formula & symmetry & functional & 13 component of the elastic stiffness tensor in Voigt notation [GPa] \\
\hline
La7O12 & R-3 & ML-r2SCAN meta-GGA & 80 \\
Er(IO$_{3}$)$_{3}$ & P2, No. 3 & ML-r²SCAN+rVV10 & 24 \\
CaLa$_{2}$Co & Immm, No. 71 & ML-r2SCAN meta-GGA & 16 \\
Ba$_{2}$Li$_{2}$GeB$_{2}$O$_{8}$ & P-1, No. 2 & ML-r2SCAN meta-GGA & 50 \\